Machine-learning estimates, not calculations

* C2/m TaSb2(10-1) on Cmcm InI(010): estimated r²SCAN+rVV10 (remark: this method failed a lab check: work of separation) work of separation 0.5 J m⁻²
* β′-TaRu (101) on a rhombohedral LaCuO₃ (10-14) substrate: estimated r²SCAN+rVV10 work of separation 5.3 J m⁻²
* L12 Ni₃Si (111) on a rhombohedral Sb (01-15) substrate: estimated r²SCAN+rVV10 work of separation 1.8 J m⁻²
* orthorhombic ZrPtGe (001) on a cubic Pd₃Sn (100) substrate: estimated r²SCAN+rVV10 work of separation 3.7 J m⁻²
* cubic ZrRu (110) on a TiO₂ (110) (P4₂/mnm) substrate: estimated r²SCAN+rVV10 (remark: this method failed a lab check: work of separation) work of separation 2.7 J m⁻²
* orthorhombic ZrGeTe₄ (010) on an orthorhombic SnS (100) substrate: estimated r²SCAN+rVV10 work of separation 0.2 J m⁻²
* cubic YbHg (110) on a cubic LuNiSb (110) substrate: estimated r²SCAN+rVV10 (remark: this method failed a lab check: work of separation) work of separation 2 J m⁻²
* C2/m Al2O3(100) on F-43m BeTe(100): estimated r²SCAN+rVV10 work of separation 0.9 J m⁻²
* Pa-3 PtAs2(110) on Fm-3m GeTe(110): estimated r²SCAN+rVV10 work of separation 1.3 J m⁻²
* cubic MgAu (110) on a hexagonal Re (0001) substrate: estimated r²SCAN+rVV10 work of separation 2.9 J m⁻²
* cubic BaO (100) on a monoclinic HfS₃ (001) substrate: estimated r²SCAN+rVV10 work of separation 0.4 J m⁻²
* tetragonal CaMoO₄ (001) on a tetragonal KAlF₄ (001) substrate: estimated r²SCAN+rVV10 work of separation 0.3 J m⁻²
* rhombohedral Ba₂NF (0001) on a cubic KZnF₃ (100) substrate: estimated r²SCAN+rVV10 work of separation 0.9 J m⁻²
* rhombohedral Ca₂PI (0001) on a cubic KCl (100) substrate: estimated r²SCAN+rVV10 work of separation 0.1 J m⁻²
* tetragonal PdHg (110) on a hexagonal MgB₂ (0001) substrate: estimated r²SCAN+rVV10 work of separation 2.5 J m⁻²
* hexagonal Si₃N₄ (0001) on a rhombohedral TlErS₂ (0001) substrate: estimated r²SCAN+rVV10 work of separation 0.6 J m⁻²